Cu53Hf10Ta37 amorphous alloy
functional: ML-r2SCAN meta-GGA
remark: a learned potential made the glass
E_form: 0.12 eV per atom

BiAl0.5Sc0.5O3/AgNbO3 heterojunction, (001) orientation, at the in-plane lattice constant of CaZr0.5Ge0.5O3
functional: an ML model of a dielectric-dependent hybrid + spin-orbit coupling
remark: this method failed a lab check
conduction-band offset (second layer minus the first layer): -1.03 eV

K3BrCl2 (123) [Immm]
functional: ML-r²SCAN+rVV10
surface energy γ: 0.25 J m⁻²

Ba2Ge (001) [Pnma], from the bulk band edges
functional: ML-HSE06 hybrid DFT
IP: 2.02 eV